Provenance: each value below was estimated by a machine-learned model emulating the named method, and none was calculated or measured. Some random noise has been added.

For the centre in zinc-blende GaSb resulting from the capture of an extra Li atom between lattice sites by the V_Ga defect, the defect binding energy (pair and separate parts all uncharged, positive means bound) at the ML-HSE06 level of theory is 1.5 eV.
This section concerns an interstitial Cl atom adjacent to the V_Al defect in rhombohedral LaAlO3, whose neutral complex binding energy in ML-HSE06 is 4.7 eV.
Turning to the V3Ge/Si(001) heterointerface hosting substitutional C on the Si site (remark: an idealized interface), the ML-r2SCAN solute segregation energy (energy with the dopant at its preferred interface site less that with it in the semiconductor) amounts to about -1.5 eV.
Next is the In(101)/rock salt-type TaN(110) junction incorporating 4.6 B atoms per square nanometre (remark: this method has passed no lab check, and failed one on pairs that react), where ML-r2SCAN+rVV10 puts the relaxed separation energy per unit area at 1.9 J/m².
Within ML-HSE06, the neutral binding energy (referenced to the two isolated neutral defects, positive if pairing is favoured) for As occupying one O site next to interstitial Pd in La2O3 comes to 3.6 eV.
The ML-HSE06 data give the neutral-state binding energy for an added S atom on top of the layer paired with a single Pt adatom at nearest-neighbour distance in monolayer MoTe2 as 2.3 eV.
